Approximate values: calculated results with some random noise added.

Note on Y migration by the vacancy mechanism in Sc2O3 (Ia-3, bixbyite, on Sc's site, paired with a vacancy of Sc, charge -3): top of the highest hop in which the guest moves with approximate DFT-r2SCAN is about 3.19 eV.
Estimated top of the highest hop in which the guest moves for vacancy-assisted diffusion of substitutional chlorine on oxygen sites in β-Ga2O3 (q = +1) (approximate DFT-r2SCAN): 3.15 eV.
Checked the approximate DFT-r2SCAN top of the highest hop in which the guest moves for Cl migration by the vacancy mechanism in SnO (P4/nmm, tetragonal, on O's site, paired with a vacancy of O, charge +1) and got 0.85 eV.
The top of the highest hop in which the guest moves obtained with approximate DFT-HSE06 for S migration by the vacancy mechanism in HfO2 (Pca21, polar orthorhombic, on O's site, paired with a vacancy of O, charge 0) (remark: At the highest saddle the closed shell isn't the lowest electronic state) is about 1.88 eV.
At the approximate DFT-r2SCAN level, the top of the highest hop in which the guest moves for vacancy-assisted diffusion of substitutional indium on molybdenum sites in bcc Mo is about 0.1 eV.
The approximate DFT-HSE06 prediction for the top of the highest hop in which the guest moves of Ti migration by the vacancy mechanism in GaN (P63mc, wurtzite, on Ga's site, paired with a vacancy of Ga, charge -2) is about 1.74 eV.
The top of the highest hop in which the guest moves obtained with approximate DFT-r2SCAN for Co migration by the vacancy mechanism in Au (Fm-3m, fcc, on Au's site, paired with a vacancy of Au) is 0.66 eV.
In approximate DFT-r2SCAN, the top of the highest hop in which the guest moves associated with vacancy-assisted diffusion of substitutional aluminum on zinc sites in zinc blende ZnTe (q = -1) is about 1.56 eV.
Applied to Ti migration by the vacancy mechanism in CdTe (F-43m, zinc-blende, on Cd's site, paired with a vacancy of Cd, charge 0), approximate DFT-HSE06 gives the top of the highest hop in which the guest moves as 1.5 eV.
For vacancy-assisted diffusion of substitutional palladium on tantalum sites in bcc Ta, the approximate DFT-r2SCAN top of the highest hop in which the guest moves is about 1.73 eV.
Within approximate DFT-HSE06, the top of the highest hop in which the guest moves for N migration by the vacancy mechanism in Ge (Fd-3m, diamond-cubic, on Ge's site, paired with a vacancy of Ge, charge -2, unpaired electrons: 1) (remark: The search reached its limit of time before it had tried every likely hop, so a lower path is likelier than usual; r2SCAN's barrier changed by +0.30 eV from the smaller supercell to the larger, so it may not be converged in the cell's size; At the lowest form or the saddle a carrier is only weakly bound, and spreads over much of the supercell) comes to about 2.40 eV.
We consider vacancy-assisted diffusion of substitutional gallium on germanium sites in diamond-cubic Ge (q = -2, unpaired electrons: 1) (remark: The final single points moved r2SCAN's barrier by -0.14 eV, so it depends on the k-points, or on which electronic state a run finds; At the lowest form or the saddle a carrier is only weakly bound, and spreads over much of the supercell; The program warned of excitonic_instability at the lowest form or on the highest hop, so an electronic state may not be the lowest), for which the approximate DFT-r2SCAN top of the highest hop in which the guest moves is 0.23 eV.
If you need the top of the highest hop in which the guest moves for vacancy-assisted diffusion of substitutional hafnium on aluminum sites in zinc blende AlAs (q = -2), approximate DFT-r2SCAN gives about 0.3 eV.
In this work, the top of the highest hop in which the guest moves for vacancy-assisted diffusion of substitutional germanium on gallium sites in zinc blende GaAs (q = -2) at the approximate DFT-HSE06 level is about 2.2 eV.
The approximate DFT-r2SCAN data give the top of the highest hop in which the guest moves for Re migration by the vacancy mechanism in Ni (Fm-3m, fcc, on Ni's site, paired with a vacancy of Ni) as 1.6 eV.
